Machine-learning estimates, not calculations

crystal, theory, ideal work of separation [J/m^2]
P63/mmc Mg(10-10) on Pnma HfSi(110), surrogate r2SCAN+rVV10, 1.79
HfIr3(111)/YPt2(111) interface, surrogate r2SCAN+rVV10, 4.28